At the ML-r²SCAN+rVV10 level, Y19Bi3Se12S4 (P1) shows a hydrostatic bulk modulus of 76 GPa.